Estimates for ideal, clean interfaces

[ML-estimated r2SCAN+rVV10] R-3m NaRhO2(0001) on P3221 SiO2(10-10): work of interfacial separation = 1.59 J m-2
[ML-estimated r2SCAN+rVV10] P63/mcm Hf5Si3(10-10) on F-43m BeS(110) (remark: this method failed a lab check: work of separation): work of interfacial separation = 1.6 J m-2
[ML-estimated r2SCAN+rVV10] CrB4(101) [Pnnm]/SiS2(110) [Ibam] interface (remark: this method failed a lab check: work of separation): work of interfacial separation = 0.42 J m-2
[ML-estimated r2SCAN+rVV10] Al2O3(100) [C2/m]/NaCl(100) [Fm-3m] interface: work of interfacial separation = 0.29 J m-2
[ML-estimated r2SCAN+rVV10] Au(110) [Fm-3m]/MgWO4(010) [P2/c] interface (remark: this method failed a lab check: work of separation): work of interfacial separation = 0.55 J m-2
[ML-estimated r2SCAN+rVV10] GdScO3(100) [Pnma]/Rb2S(110) [Fm-3m] interface: work of interfacial separation = 0.93 J m-2
[ML-estimated r2SCAN+rVV10] LuPd(110) [Pm-3m]/NbSi2(10-10) [P6222] interface: work of interfacial separation = 3.26 J m-2
[ML-estimated r2SCAN+rVV10] I4/mmm Cs2HgO2(001) on Fm-3m NaI(100): work of interfacial separation = 0.22 J m-2
[ML-estimated r2SCAN+rVV10] CsAuCl3(001) [I4/mmm]/AlN(11-20) [P63mc] interface: work of interfacial separation = 0.34 J m-2
[ML-estimated r2SCAN+rVV10] ScRh3(110) [Pm-3m]/Pr2O3(110) [Ia-3] interface (remark: this method failed a lab check: work of separation): work of interfacial separation = 2.2 J m-2
[ML-estimated r2SCAN+rVV10] Ni3N(10-11) [P6322]/YCu5(11-21) [P6/mmm] interface: work of interfacial separation = 3.65 J m-2
[ML-estimated r2SCAN+rVV10] AgAlTe2(110) [I-42d]/Cs2PbCl6(100) [Fm-3m] interface: work of interfacial separation = 0.24 J m-2